{"formula": "orthorhombic Cs12F28PdPt3(010)", "sg": "Immm", "xc": "ML-r²SCAN", "surface energy γ [J/m2]": 0.19}
{"formula": "cubic F6K2LiSc(311)", "sg": "Fm-3m", "xc": "ML-r²SCAN", "surface energy γ [J/m2]": 0.49}
{"formula": "cubic Al4Pt3(211)", "sg": "Ia-3d", "xc": "ML-r²SCAN", "surface energy γ [J/m2]": 1.59}
{"formula": "Ca2HgAs2", "sg": "Cmc21", "case": "(010) surface", "xc": "ML-r2SCAN+rVV10", "surface energy γ [J/m2]": 0.87}